Estimates for ideal, clean interfaces

CaTe(100)/LaOCl(001) stack
functional: ML-estimated r²SCAN+rVV10
W_sep: 0.26 J/m^2

Pm-3m ScAl3(100) on I-4 ZnIn2Se4(001)
functional: ML-estimated r²SCAN+rVV10
remark: this method failed a lab check: work of separation
W_sep: 1.49 J/m^2

Fe3Al(100)/RbGeI3(100) stack
functional: ML-estimated r²SCAN+rVV10
remark: this method failed a lab check: work of separation
W_sep: 1.19 J/m^2

cubic La(100)/Sr3SiO(010) stack
functional: ML-estimated r²SCAN+rVV10
remark: this method failed a lab check: work of separation
W_sep: 1.2 J/m^2

I41/amd TaBO4(100) on F-43m YNiSb(110)
functional: ML-estimated r²SCAN+rVV10
W_sep: 1.32 J/m^2

KZnF3(100)/AgIn5Se8(001) stack
functional: ML-estimated r²SCAN+rVV10
W_sep: 0.48 J/m^2

Ti5Si4(001)/InBi(001) stack
functional: ML-estimated r²SCAN+rVV10
W_sep: 1.9 J/m^2

Pt(100)/BaMoO4(001) stack
functional: ML-estimated r²SCAN+rVV10
remark: this method failed a lab check: work of separation
W_sep: 0.9 J/m^2

LaNi2(110)/cubic ZrO2(110) stack
functional: ML-estimated r²SCAN+rVV10
remark: this method failed a lab check: work of separation
W_sep: 2.01 J/m^2

TiGa3(112)/NdS(100) stack
functional: ML-estimated r²SCAN+rVV10
W_sep: 1.39 J/m^2

Hf5Si3(10-10)/MoO3(100) stack
functional: ML-estimated r²SCAN+rVV10
remark: this method failed a lab check: work of separation
W_sep: 3.96 J/m^2

Mo3B2(110)/Ho2O3(110) stack
functional: ML-estimated r²SCAN+rVV10
remark: this method failed a lab check: work of separation
W_sep: 2.18 J/m^2